Q: What does ML-hybrid DFT (HSE06) give for triclinic Pb5(SO4)(OH)8 (space group #2)?
A: The estimated band-gap energy is 4.38 eV.